Rough figures, taken from calculations and perturbed at random

Crystal  Space group  Case  Theory  Result
zinc-blende SiGe  -  Ga–Ga defect pair (Ga(Si)–Ga(Si)), atomically ordered alloy  approximate HSE06  (-/2-) thermodynamic transition level above the valence band edge 0.49 eV
zinc(II) oxide (ZnO)  -  Li(i) diffusion, charge state +1  approximate r2SCAN  energy barrier for migration along [0 0 1] 0.87 eV
gallium(III) nitride (GaN)  -  Sc–H defect pair (Sc(Ga)–H(i))  approximate HSE06  binding energy of the complex (Sc(Ga)^{×} + H(i)^{•} → (Sc(Ga)-H(i))^{•}, energy cost of separating the pair) 0.54 eV
monoclinic HZO (HfZrO4)  #7  N–Si defect pair (N(O)–Si(Hf)), atomically ordered alloy  approximate HSE06  (3+/2+) thermodynamic transition level above the valence band edge 2.31 eV